Machine-learning estimates, not calculations

P63/mmc MnTe(0001) on Fm-3m Rb2TeCl6(111) by surrogate r²SCAN+rVV10 → work of separation 0.19 J/m²
tetragonal MoSi₂(001)/cubic LaH₂(110) stack by surrogate r²SCAN+rVV10 → work of separation 1.91 J/m²
cubic Ir(100)/CsCl-type YbIn(100) stack by surrogate r²SCAN+rVV10 → work of separation 4.11 J/m²
fcc Pd(110)/L12 VIr₃(111) stack by surrogate r²SCAN+rVV10 → work of separation 3.97 J/m²
cubic ScAl₃(111)/hexagonal V₂AlC(0001) stack by surrogate r²SCAN+rVV10 → work of separation 4.53 J/m²
Fm-3m Au(111) on F-43m BN(111)A by surrogate r²SCAN+rVV10 (remark: this method failed a lab check: work of separation) → work of separation 1.77 J/m²
P63mc Ru7B3(11-20) on R-3m RbHoSe2(10-14) by surrogate r²SCAN+rVV10 (remark: this method failed a lab check: work of separation) → work of separation 1.54 J/m²
tetragonal Bi₂O₂Te(112)/A-type Nd₂O₃(011̄1) stack by surrogate r²SCAN+rVV10 → work of separation 0.93 J/m²
hexagonal AlB₂(101̄2)/cubic InP(110) stack by surrogate r²SCAN+rVV10 (remark: this method failed a lab check: work of separation) → work of separation 1.18 J/m²
rhombohedral KBrO₃(112̄0)/orthorhombic As₂SO₆(001) stack by surrogate r²SCAN+rVV10 → work of separation 0.28 J/m²
Al(001) on top of Ta₂C(0001) by surrogate r²SCAN+rVV10 (remark: this method has passed no lab check, and failed one on pairs that react) → work of separation 4.41 J/m²
fcc Au(110)/L10 MnPt(110) stack by surrogate r²SCAN+rVV10 → work of separation 2.96 J/m²